Estimated by a model fitted to DFT

According to surrogate r2SCAN+rVV10, a tetragonal NbP (101)/tetragonal ZrH2 (101) stack has a work of separation of 2.61 J/m². According to surrogate r2SCAN+rVV10, Pbcn W2C(010) on R-3m LiRhO2(0001) (remark: this method failed a lab check: work of separation) has a work of separation of 1.62 J/m². At the surrogate r2SCAN+rVV10 level, an orthorhombic AuSn4 (010)/cubic PtSn2 (110) stack shows a work of separation of 0.98 J/m². At the surrogate r2SCAN+rVV10 level, a tetragonal Sn (100)/CrB-type TaB (001) stack shows a work of separation of 2.67 J/m². According to surrogate r2SCAN+rVV10, Sc (0001) on top of TaN (001) (rock salt structure) (remark: this method has passed no lab check, and failed one on pairs that react) has a work of separation of 3.17 J/m². At the surrogate r2SCAN+rVV10 level, a cubic TmMg (100)/fcc Rh (111) stack shows a work of separation of 4.45 J/m². According to surrogate r2SCAN+rVV10, Pt(001) on TaC(001) (rock salt structure) (remark: this method has passed no lab check, and failed one on pairs that react) has a work of separation of 3.64 J/m². At the surrogate r2SCAN+rVV10 level, Ca (111) on top of PtSi (111) (MnP structure) (remark: this method has passed no lab check, and failed one on pairs that react) shows a work of separation of 2.65 J/m².